Machine-learning estimates, not calculations

1. 3C-silicon carbide (space group F-43m), S_i diffusion, -2 charge state: estimated r2SCAN migration barrier 1.87 eV